Within ML-r2SCAN, EuY2BeO5 (Pnma) is found to have an estimated bandgap energy of 0.60 eV.

Within ML-r2SCAN, Ca3Rh7Zn2(21-31) surface (R-3m) is found to have an E_vac − E_F of 3.47 eV.

Within ML-r²SCAN+rVV10, Y3AlO6(110) surface (Cmc21) is found to have a specific surface energy of 1.35 J/m².

Silicon dissolved at low concentration in In (R-3m) was studied in ML-r²SCAN+rVV10, where its enthalpy of dissolution of the solute from its elemental form equals 1.15 eV.

Cs2HfO3 (Cmce) was studied in ML-r²SCAN+U, where its elastic shear modulus equals 11.9 GPa.

Within ML-r2SCAN, Ti7In3 (C2/m) is found to have an estimated bandgap energy of 0.00 eV.

Within ML-r2SCAN, Na2Li2SiTe3 (R-3m) is found to have an estimated bandgap energy of 1.55 eV.

Within ML-r²SCAN+rVV10 with HSE06 band edges, the ML PtTe2/Pt(100) interface (remark: this method failed a lab check) is found to have an n-type SBH of 1.00 eV.

Within ML-r2SCAN, YAuO (P4/nmm) is found to have an elastic shear modulus of 26.2 GPa.

Within ML-r²SCAN+rVV10, CoBr3 (2L) (remark: this method failed a lab check) is found to have a reversible work of separation per unit interface area of 0.224 J/m².

The point defect S_As in HoAs2 (Cc) was studied in ML-r²SCAN with HSE06 band edges (remark: further charges may be stable; 4f levels left out), where its transition level ε(+/0) measured from the VBM equals 0.84 eV.

CdSiAsP (I-4m2) was studied in ML-r²SCAN and r²SCAN+rVV10, where its static dielectric constant equals 12.8.